Estimated by a model fitted to DFT

A nearest-neighbor pair of a nickel atom at an interstitial site and a fluorine interstitial in β-Ga2O3 was studied in surrogate HSE06 (remark: shallow levels aren't counted), where its (+1/0) level measured from the valence band maximum equals 2.94 eV.

Within ML-predicted HSE06, a single Re atom replacing Hf adjacent to a single N atom replacing O in monoclinic HfO2 (remark: shallow levels aren't counted) is found to have a +6/+2 thermodynamic level (from VBM) of 0.73 eV.

Substitutional Li on the In site directly beside a single B atom replacing Zn in InGaZnO4 in P2/m (an ordered alloy) was studied in ML-estimated HSE06 (remark: shallow levels aren't counted), where its transition level for 0/-1 relative to the VBM equals 0.89 eV.

Within surrogate HSE06, a complex of La on the In site and P in place of one In atom in zinc-blende InP in F-43m (remark: shallow levels aren't counted) is found to have a thermodynamic charge transition level (+1/0) from the valence band of 1 eV.

A nearest-neighbor pair of a Sc atom occupying a C site and substitutional Sb on the C sublattice in 4H-SiC was studied in ML-estimated HSE06 (remark: shallow levels aren't counted), where its ε(+3/+2) − E_V equals 0.18 eV.

Within ML-estimated HSE06, the Mg_Mo-W_Mo pair in bulk 2H-MoS2 (remark: shallow levels aren't counted) is found to have a -2/-3 thermodynamic level (from VBM) of 1.01 eV.

The 1NN complex of La on the Si sublattice with the S_N substitutional defect in Si2N2O in Cmc21 was studied in surrogate HSE06 (remark: shallow levels aren't counted), where its thermodynamic charge transition level (0/-2) from the valence band equals 5.64 eV.

Within estimated HSE06, Cu on Ga's site next to interstitial Ni in zinc-blende GaAs (remark: shallow levels aren't counted) is found to have a transition level above valence band (0/-1) of 0.7 eV.